Estimates, from a fitted model

For each compound: ML-estimated bulk modulus [gigapascals]; ML-estimated total thermal conductivity [W/(m K)]; ML-estimated melting point [K]; ML-estimated enthalpy of formation [eV/atom]
Co₂W₂S₇: 58 6.8 1274 -0.65
Ni₁.₅Co₁.₅Ge [No. 221]: 191 19.3 1305 -0.21
Cs0.05K0.95F: 31.0 3.83 1098 -2.94
N₁.₉₂Ru₀.₀₈O₃: 10.2 2.33 296 -0.12
K2Li4Pt3N12O24: 32.7 1.83 658 -0.66
FeS₃Y: 72 1.93 1435 -1.47
LaFeSn₂O₇: 186 3.97 1816 -2.36
Ce₃MnSi₄: 85 2.36 1711 -0.75